Estimates for ideal, clean interfaces

P6_3/mmc AgCoO2 (10-10) with a F-43m VFeSb (110) overlayer
functional: ML-predicted r2SCAN+rVV10
interface separation energy: 1.87 J m-2

Pm-3m Ti3InN (100) with a Pa-3 PdSb2 (100) overlayer
functional: ML-predicted r2SCAN+rVV10
interface separation energy: 2.14 J m-2

Pm-3m LuMg(100) on Pna21 ZnSiN2(010)
functional: ML-predicted r2SCAN+rVV10
remark: this method failed a lab check: work of separation
interface separation energy: 3.64 J m-2

Nb (110)–VN (001) interface
functional: ML-predicted r2SCAN+rVV10
remark: this method has passed no lab check, and failed one on pairs that react
work of interfacial separation per unit area: 2.97 J m-2